HfRh3/In2AsP(110) contact
functional: ML-r2SCAN meta-GGA
interface energy E_int: 0.2 J/m^2

RhGe/ZnO(000-1) contact
functional: ML-r2SCAN meta-GGA
interface energy E_int: 1.5 J/m^2

ScPd2Ga/CdSe(0001) contact
functional: ML-r2SCAN meta-GGA
interface energy E_int: -0.4 J/m^2

Mg/H-terminated diamond(110) contact
functional: ML-r2SCAN meta-GGA
interface energy E_int: -0.2 J/m^2